{"compound": "MnRuSn", "space_group": "No. 62", "method": "ML-r2SCAN", "bulk resistivity times mean free path along the axis where the product is largest [×10⁻¹⁶ Ω m²]": 36.9}
{"compound": "CaScCo₂Al₄", "space_group": "No. 38", "method": "ML-r2SCAN", "longitudinal speed of sound [km s⁻¹]": 6.30}
{"compound": "La₂Ni₂Pt₅Al", "space_group": "No. 127", "method": "ML-r2SCAN", "DOS at EF with SOC [per eV per atom]": 0.513}
{"compound": "Zr₂ScW₂N₇", "space_group": "No. 9", "method": "ML-r2SCAN", "spacing of the two lowest CBs [eV]": 0.18}